Approximate values: calculated results with some random noise added.

Turning to the Y_La-V_La associate in A-type La2O3 (remark: the host may rearrange around Y_La–v_La(0); the host may rearrange around Y_La–v_La(-1)), the approximate r²SCAN (0/−1) CTL above the VBM amounts to 0.29 eV.
In this work, the (−1/−3) CTL above the VBM for the Mg_Hf-N_O associate in ferroelectric orthorhombic HfO2 (remark: Mg_Hf–N_O(-1) has rearranged away from the named sites; the host may rearrange around Mg_Hf–N_O(-1)) at the approximate r²SCAN level is 1.92 eV.
For the Na_Ca-O_F associate in cubic CaF2, the approximate HSE (−1/−2) CTL above the VBM is about 5.3 eV.
Within approximate HSE, the (+1/0) CTL above the VBM for the Mg_Al-H_i associate in rhombohedral LaAlO3 comes to -0.17 eV.
For the (−2/−4) CTL above the VBM of the P_Si-H_i associate in hafnon (HfSiO4) (remark: some electrons of P_Si–H_i(-4) may be the host's own), approximate PBE0 yields 6.95 eV.
The (+1/0) CTL above the VBM for C on O's site next to interstitial Cu in alpha-quartz SiO2 (P3221), according to approximate PBE0, is about 4.08 eV.
The approximate HSE functional places the (+1/0) CTL above the VBM for the Pd_Si-H_i associate in diamond cubic Si at about 0.7 eV.
If you need the (0/−1) CTL above the VBM for the C_O-S_O associate in α-quartz SiO2 (remark: C_O–S_O(-1) has rearranged away from the named sites), approximate HSE gives 4.77 eV.
The approximate PBE0 functional places the (−3/−4) CTL above the VBM for the N_O-W_Hf associate in HfZrO4 (Pc, No. 7, ordered mixed crystal) (remark: some electrons of N_O–W_Hf(-4) may be the host's own; a level of N_O–W_Hf may be missing) at 5.54 eV.
Our approximate PBE0 estimate of the (0/−1) CTL above the VBM for the C_O-Y_Al associate in α-Al2O3 (R-3c, No. 167) is about 3.88 eV.
For C on the Si site adjacent to substitutional vanadium on the Si site in 4H-SiC, we find the approximate r²SCAN (0/−1) CTL above the VBM to be about 2.28 eV.
When Zr on Hf's site next to a vacancy of O in monoclinic HfO2 (P21/c) is treated with approximate PBE0, the (0/−1) CTL above the VBM is about 5.1 eV.
The entry for the In_Ga-S_O associate in beta-Ga2O3 (C2/m, No. 12) records the approximate HSE (+2/0) CTL above the VBM as about 1.70 eV.
Next is As on N's site next to As on N's site in wurtzite GaN (P63mc), where approximate r²SCAN puts the (+2/+1) CTL above the VBM at 0.4 eV.
Our approximate PBE0 estimate of the (0/−1) CTL above the VBM for Ag on Zn's site next to S on O's site in wurtzite ZnO (P63mc) is about 1.88 eV.
The approximate HSE prediction for the (0/−1) CTL above the VBM of the N_O-Sn_Si associate in quartz (SiO2) (P3221, No. 154) is about 4.0 eV.
For the F_O-Sn_Ga associate in InGaZnO4 (P2/m, No. 10, ordered mixed crystal), the (+2/0) CTL above the VBM at the approximate HSE level of theory is 2.73 eV.
Checked the approximate r²SCAN (0/−1) CTL above the VBM for the Ga_Mg-Sc_Mg associate in rock-salt MgO and got 5.65 eV.
